According to ML-r2SCAN+U, Fr2RbTa3Co3O6F12 (C2) has a DFT+SOC formation energy of -3.00 eV per atom.
According to ML-r2SCAN meta-GGA, MgAu2Zn2 (I4/mmm) has a DFT+SOC formation energy of -0.32 eV per atom.